Predictions of a model fitted to DFT for possibly hypothetical materials (not calculations):

When C16H12N2S2 in P21/m is calculated with ML-r2SCAN+rVV10, the predicted E_gap is 2.11 eV.

When AcMoN3 in R3c, rhombohedral is calculated with ML-r²SCAN, the average electron effective mass is 0.86 m_e.

When a Na5GeAs3(100) slab in P21/c, monoclinic (from the bulk band edges) is calculated with ML-r²SCAN, the ionization potential is 3.14 eV.

When CdCo on amorphous SiO2 is calculated with ML-r²SCAN (remark: a learned potential made the glass; this method failed a lab check), the effective work function is 3.76 eV.

We ran ML-r2SCAN+rVV10 on a-Ge0.32Te0.29Si0.28Sb0.11 (remark: a learned potential made the glass) and found that its dens. is 4.83 g cm⁻³.

We ran ML-r²SCAN on Li6CoS5 in C2/m, monoclinic and found that its ΔE_f is -1.11 eV per atom.

When Cr3Ge on α-Ga2O3(0001) is calculated with ML-r2SCAN with HSE06 band edges (remark: this method failed a lab check), the barrier height Φ_Bn is 0.97 eV.

When a Ba21Mg3Zn8S4O28(100) slab in Pmm2, orthorhombic (from the bulk band edges) is calculated with ML-HSE, the ionization potential is 3.84 eV.

We ran ML-r2SCAN with hybrid band edges on the amorphous Ge0.8B0.2O1.9/GaN heterojunction (remark: a learned potential made the glass; this method failed a lab check) and found that its conduction band discontinuity (Ge0.8B0.2O1.9 relative to GaN) is 1.41 eV.

We ran ML-r2SCAN+rVV10 with HSE06 band edges on a hexagonal YCu5(10-10) contact on tetragonal ZrGeO4(001) (remark: this method failed a lab check) and found that its barrier height Φ_Bn is 0.94 eV.

When crystalline Al3Ta on amorphous Al2O3 is calculated with ML-r²SCAN (remark: a learned potential made the glass), the unrelaxed interfacial separation energy per unit area is 1.81 J/m².

When a TiSiOF6(11-20) slab in R3c, rhombohedral is calculated with ML-r2SCAN+rVV10, the surface energy γ is 0.40 J/m².